Estimated by a model fitted to DFT

ML-predicted r2SCAN+rVV10 predicts that cubic ZnS(100)/cubic Si(100) has an ideal work of separation (W_sep) of 1.6 J/m^2.

ML-predicted r2SCAN+rVV10 predicts that hexagonal CuS(0001)/cubic PdSb₂(100) has an ideal work of separation (W_sep) of 0.9 J/m^2.

ML-predicted r2SCAN+rVV10 predicts that P4/mbm V3B2(100) on P-421c Pd4S(110) has an ideal work of separation (W_sep) of 4.6 J/m^2.

ML-predicted r2SCAN+rVV10 gives cubic Y₂C₃(100)/cubic NdSe(100) an ideal work of separation (W_sep) of 1.3 J/m^2.

ML-predicted r2SCAN+rVV10 predicts that trigonal Ta₂C(01-11)/monoclinic CoGe(100) has an ideal work of separation (W_sep) of 3.9 J/m^2.

ML-predicted r2SCAN+rVV10 predicts that cubic FeCo(110)/cubic KTaO₃(110) (remark: this method failed a lab check: work of separation) has an ideal work of separation (W_sep) of 1.4 J/m^2.

ML-predicted r2SCAN+rVV10 gives tetragonal Zr₃Te(100)/tetragonal TaNi₂(001) an ideal work of separation (W_sep) of 3.5 J/m^2.

ML-predicted r2SCAN+rVV10 predicts that the CuAl2-structured Ta₂B(101)–Ti(0001) interface (remark: this method has passed no lab check, and failed one on pairs that react) has a separation work of 4.8 J/m^2.

ML-predicted r2SCAN+rVV10 gives orthorhombic GeF₂(011)/cubic CdSe(110) an ideal work of separation (W_sep) of 0.3 J/m^2.

ML-predicted r2SCAN+rVV10 predicts that cubic LuMg(110)/hexagonal AuSn(0001) has an ideal work of separation (W_sep) of 3 J/m^2.

ML-predicted r2SCAN+rVV10 gives tetragonal NbPd₃(001)/tetragonal CoPt(001) an ideal work of separation (W_sep) of 6.1 J/m^2.

ML-predicted r2SCAN+rVV10 predicts that P21/m Ir4Si5(10-1) on Pnma Pt2Ge3(100) has an ideal work of separation (W_sep) of 3 J/m^2.

ML-predicted r2SCAN+rVV10 predicts that orthorhombic V₆Si₅(010)/tetragonal NbRu(101) has an ideal work of separation (W_sep) of 4.7 J/m^2.